Neural-network predictions for materials that may not exist.

Lu3V9Ag4Ge4C6 (Pm) / ML-DFT (r2SCAN) / ħω_p: 2.10 eV
IrAg2Zn5 (I4/mmm) / ML-DFT (r2SCAN) / ħω_p: 6.07 eV